Predictions of a model fitted to DFT for materials that may not exist (not simulated directly):

Task: estimate the ML model of a dielectric-dependent hybrid with spin–orbit coupling result for β-Ga2O3/β-Al0.25Ga1.75O3 on β-Al1.25In0.25Ga0.5O3(001) (remark: this method failed a lab check).
Answer: hole barrier from the first layer into the second 0.00 eV

Task: estimate the ML model of a dielectric-dependent hybrid with spin–orbit coupling result for a BaZrO$_{3}$/LaSc$_{0.25}$In$_{0.75}$O$_{3}$ heterostructure, coherently strained to (001)-oriented SrTiO$_{3}$ (remark: this method failed a lab check).
Answer: hole barrier from the first layer into the second -0.48 eV

Q: What does an ML model of a dielectric-dependent hybrid with spin–orbit coupling give for a β-(Al$_{0.125}$Ga$_{0.875}$)$_{2}$O$_{3}$/β-Al$_{1.25}$In$_{0.25}$Ga$_{0.5}$O$_{3}$ heterostructure, coherently strained to (001)-oriented β-Al$_{0.5}$Ga$_{1.5}$O$_{3}$ (remark: this method failed a lab check)?
A: The hole barrier from the first layer into the second is 0.19 eV.

Q: What does an ML model of a dielectric-dependent hybrid with spin–orbit coupling give for a β-AlGaO$_{3}$/β-(In$_{0.125}$Ga$_{0.875}$)$_{2}$O$_{3}$ heterostructure, coherently strained to (010)-oriented β-Al$_{1.5}$In$_{0.25}$Ga$_{0.25}$O$_{3}$ (remark: this method failed a lab check)?
A: The hole barrier from the first layer into the second is -0.02 eV.

Task: estimate the ML model of a dielectric-dependent hybrid with spin–orbit coupling result for a β-Al$_{0.25}$In$_{0.25}$Ga$_{1.5}$O$_{3}$/β-(Al$_{0.375}$Ga$_{0.625}$)$_{2}$O$_{3}$ heterostructure, coherently strained to (001)-oriented β-Al$_{0.5}$Ga$_{1.5}$O$_{3}$ (remark: this method failed a lab check).
Answer: hole barrier from the first layer into the second 0.10 eV

Task: estimate the ML model of a dielectric-dependent hybrid with spin–orbit coupling result for a K$_{0.5}$Ag$_{0.5}$TaO$_{3}$/Sr$_{0.5}$Pb$_{0.5}$HfO$_{3}$ heterostructure, coherently strained to (001)-oriented KNbO$_{3}$ (remark: this method failed a lab check).
Answer: hole barrier from the first layer into the second -0.67 eV

Task: estimate the ML model of a dielectric-dependent hybrid with spin–orbit coupling result for a Ba$_{0.5}$Sr$_{0.5}$Hf$_{0.5}$Ti$_{0.5}$O$_{3}$/SrZr$_{0.75}$Ti$_{0.25}$O$_{3}$ heterostructure, coherently strained to (001)-oriented PbTi$_{0.5}$Ge$_{0.5}$O$_{3}$ (remark: this method failed a lab check).
Answer: hole barrier from the first layer into the second 0.17 eV

Q: What does an ML model of a dielectric-dependent hybrid with spin–orbit coupling give for a NaSbO$_{3}$/La$_{0.5}$Y$_{0.5}$Al$_{0.5}$Sc$_{0.5}$O$_{3}$ heterostructure, coherently strained to (001)-oriented KTa$_{0.25}$Sb$_{0.75}$O$_{3}$ (remark: this method failed a lab check)?
A: The hole barrier from the first layer into the second is -0.59 eV.

Task: estimate the ML model of a dielectric-dependent hybrid with spin–orbit coupling result for a Ba$_{0.5}$Sr$_{0.5}$HfO$_{3}$/SrZrO$_{3}$ heterostructure, coherently strained to (001)-oriented PbHfO$_{3}$ (remark: this method failed a lab check).
Answer: hole barrier from the first layer into the second 0.03 eV

Task: estimate the ML model of a dielectric-dependent hybrid with spin–orbit coupling result for a CaTiO$_{3}$/PbTi$_{0.5}$Ge$_{0.5}$O$_{3}$ heterostructure, coherently strained to (001)-oriented AgNbO$_{3}$ (remark: this method failed a lab check).
Answer: hole barrier from the first layer into the second -0.98 eV

Task: estimate the ML model of a dielectric-dependent hybrid with spin–orbit coupling result for a β-(Al$_{0.75}$In$_{0.25}$)$_{2}$O$_{3}$/β-Al$_{0.25}$In$_{0.25}$Ga$_{1.5}$O$_{3}$ heterostructure, coherently strained to (001)-oriented β-Al$_{0.75}$Ga$_{1.25}$O$_{3}$ (remark: this method failed a lab check).
Answer: hole barrier from the first layer into the second -0.25 eV

Q: What does an ML model of a dielectric-dependent hybrid with spin–orbit coupling give for a β-(In$_{0.25}$Ga$_{0.75}$)$_{2}$O$_{3}$/β-Al$_{1.25}$In$_{0.5}$Ga$_{0.25}$O$_{3}$ heterostructure, coherently strained to (010)-oriented β-Al$_{0.25}$Ga$_{1.75}$O$_{3}$ (remark: this method failed a lab check)?
A: The hole barrier from the first layer into the second is 0.19 eV.

Task: estimate the ML model of a dielectric-dependent hybrid with spin–orbit coupling result for a β-(Al$_{0.375}$Ga$_{0.625}$)$_{2}$O$_{3}$/β-(Al$_{0.75}$In$_{0.25}$)$_{2}$O$_{3}$ heterostructure, coherently strained to ($\bar{2}$01)-oriented β-Al$_{0.25}$Ga$_{1.75}$O$_{3}$ (remark: this method failed a lab check).
Answer: hole barrier from the first layer into the second -0.08 eV

Task: estimate the ML model of a dielectric-dependent hybrid with spin–orbit coupling result for Ba0.5Sr0.5Hf0.25Ge0.75O3/KTa0.25Sb0.75O3 on SrTiO3(001) (remark: this method failed a lab check).
Answer: hole barrier from the first layer into the second 0.70 eV

Task: estimate the ML model of a dielectric-dependent hybrid with spin–orbit coupling result for a BaZr$_{0.25}$Hf$_{0.75}$O$_{3}$/Ba$_{0.5}$Ca$_{0.5}$Zr$_{0.25}$Hf$_{0.75}$O$_{3}$ heterostructure, coherently strained to (001)-oriented SrTiO$_{3}$ (remark: this method failed a lab check).
Answer: hole barrier from the first layer into the second 0.09 eV

Task: estimate the ML model of a dielectric-dependent hybrid with spin–orbit coupling result for a SrSnO$_{3}$/LaScO$_{3}$ heterostructure, coherently strained to (001)-oriented PrScO$_{3}$ (remark: this method failed a lab check).
Answer: hole barrier from the first layer into the second -0.67 eV